{"formula": "AlAg4La(3 3 1) surface", "sg": "F-43m", "xc": "ML-r²SCAN", "surface energy σ [J/m²]": 1.0}
{"formula": "FeVTe3", "sg": "P21/m", "case": "neutral V vacancy, V-rich", "xc": "ML-r²SCAN+rVV10", "formation energy [eV]": 2.4}
{"formula": "SrPtSn2", "sg": "Cmcm", "xc": "ML-r²SCAN", "ħω_p (r²SCAN) [eV]": 4.3}
{"formula": "Pnma Ca3SiO(100) on P-1 HfZrO4(110) [baddeleyite (110)], fit 4", "xc": "ML-r²SCAN+rVV10", "remark": "this method failed a lab check", "work of separation W_sep [J/m²]": 1.5}